Estimates, from a fitted model

Table. ML-estimated hardness H [HV].
copper silver selenide (Cu1.6Ag0.2Se): 94
ytterbium silicide (Yb2Si3): 578
Mg-Mn-Pb compound Mg(MnPb)6: 214
zirconium tantalum boride (Zr0.77Ta0.23B2): 2244
titanium aluminum tin carbide (Ti2Al0.8Sn0.2C): 555
Cr-Pb compound CrPb2 (space group Fddd, #70): 110
Ti2SiSn (space group P63/mmc): 603
Ta-Re compound Ta0.73Re0.27: 596
yttrium gallium carbide (YGa2C2) (space group P4/mbm, #127): 634
nickel tin silicide (NiSn1.97Si0.03) (space group I4/mcm, #140): 417
zirconium osmium sodium boride (Zr2OsNa5B): 192
Co-Pd-Zn compound Co1.4Pd3.6Zn8: 474
Zr3B2: 1435
ytterbium vanadium silicide (YbV2Si2): 809
Ni0.8OZn0.2: 645
calcium rhodium carbide (Ca4Rh3C5): 512
Ga-In-Pr compound Ga4In6Pr11: 246
V-Pd compound V3Pd7: 360
Cr6S: 807
Sb2PtO4F2: 510
Mn-Ni-Pd-Pt compound MnNiPdPt: 266
Dy-Nb-Ta compound DyNbTa: 256
Zr0.95Nb0.05Ge: 764
Na2Cr8Sn3Te4Se3: 220